Machine-learning estimates, not calculations

LiGa(111) grown on WSi$_2$(110) / ML-r2SCAN+rVV10 / work of interfacial separation 1.94 J/m²
Ti$_2$GaN(10-11) grown on BiOCl(001) / ML-r2SCAN+rVV10 (remark: this method failed a lab check: work of separation) / work of interfacial separation 0.75 J/m²
Ga(010) in contact with CaF$_2$(110) / ML-r2SCAN+rVV10 (remark: this method failed a lab check: a work of adhesion's change between two substrates) / work of separation (WoS) 0.38 J/m²
AgMg(110) in contact with C-ended Ti$_3$AlC(001) / ML-r2SCAN+rVV10 (remark: this method has passed no lab check, and failed one on pairs that react) / work of separation (WoS) 2.02 J/m²
C2/m MnPS3(001) on Pnnm FeAs2(010) / ML-r2SCAN+rVV10 / work of interfacial separation 0.32 J/m²
ScAlO$_3$(100) grown on SiO$_2$(100) (P4$_1$2$_1$2) / ML-r2SCAN+rVV10 / work of interfacial separation 3.4 J/m²
CuAlSe$_2$(110) grown on TlCl(110) / ML-r2SCAN+rVV10 / work of interfacial separation 0.55 J/m²
Ti$_2$C(100) grown on cubic SrZrO$_3$(110) / ML-r2SCAN+rVV10 (remark: this method failed a lab check: work of separation) / work of interfacial separation 2.36 J/m²
Ti$_5$Si$_4$(001) grown on AgInTe$_2$(001) / ML-r2SCAN+rVV10 (remark: this method failed a lab check: work of separation) / work of interfacial separation 2.39 J/m²
HgCdO$_2$(100) grown on YVO$_4$(100) / ML-r2SCAN+rVV10 / work of interfacial separation 1.11 J/m²
TaN(10-10) (P-6m2) grown on ZrW$_2$(100) / ML-r2SCAN+rVV10 / work of interfacial separation 3.44 J/m²
Pt$_3$Sn(111) in contact with rutile-structured GeO$_2$(100) / ML-r2SCAN+rVV10 (remark: this method failed a lab check: a work of adhesion's change between two substrates) / work of separation (WoS) 0.54 J/m²
Bi(0001) in contact with TiAl-ended Ti$_3$AlN(001) / ML-r2SCAN+rVV10 (remark: this method has passed no lab check, and failed one on pairs that react) / work of separation (WoS) 1.13 J/m²
YRh$_2$(111) grown on CrB$_4$(001) / ML-r2SCAN+rVV10 / work of interfacial separation 3.89 J/m²
I4/mmm Pr2O2Te(101) on R-3m CuInO2(01-12) / ML-r2SCAN+rVV10 / work of interfacial separation 0.98 J/m²
Pm-3n Nb3Te(110) on Ia-3 Y2O3(110) / ML-r2SCAN+rVV10 (remark: this method failed a lab check: work of separation) / work of interfacial separation 2.05 J/m²
SrMg$_2$Bi$_2$(0001) grown on Sr$_3$V$_2$O$_8$(0001) / ML-r2SCAN+rVV10 / work of interfacial separation 0.83 J/m²
CdF$_2$(110) grown on Ca$_3$SnO(110) / ML-r2SCAN+rVV10 / work of interfacial separation 2.4 J/m²
ZrGe$_2$(010) grown on CuInTe$_2$(001) / ML-r2SCAN+rVV10 (remark: this method failed a lab check: work of separation) / work of interfacial separation 1.63 J/m²
ScNi$_2$(111) grown on NdSe(100) / ML-r2SCAN+rVV10 / work of interfacial separation 2.24 J/m²
Hf(0001) in contact with NbB(111) / ML-r2SCAN+rVV10 (remark: this method has passed no lab check, and failed one on pairs that react) / work of separation (WoS) 4.71 J/m²
BaB$_2$Se$_6$(001) grown on La$_2$Zr$_2$O$_7$(110) / ML-r2SCAN+rVV10 / work of interfacial separation 0.32 J/m²
Mo$_2$N(100) grown on CaF$_2$(111) / ML-r2SCAN+rVV10 (remark: this method failed a lab check: work of separation) / work of interfacial separation 0.52 J/m²
In(101) on CaMoO4(001) (scheelite structure) / ML-r2SCAN+rVV10 (remark: this method failed a lab check: a work of adhesion's change between two substrates) / work of separation (WoS) 0.38 J/m²